Crystal; Functional; Remark; Dielectric constant κ (static)
amorphous Ga33Si37Bi30; ML-DFT-r2SCAN; a learned potential made the glass; 22.7
a-Ta₀.₇₅W₀.₂₅O₂.₆₂₅; ML-DFT-r2SCAN; a learned potential made the glass; 17.2
a-La₀.₁₇Ti₀.₁₃Sb₀.₃₉Te₀.₃₁; ML-DFT-r2SCAN; a learned potential made the glass; 29.2
amorphous Zr54Y46 oxide; ML-DFT-r2SCAN; a learned potential made the glass; 21.6